Estimates for ideal, clean interfaces

[ML-estimated r2SCAN+rVV10] dititanium oxide (01-11) covered by ditantalum nitride (10-10): W_sep = 3.5 J/m^2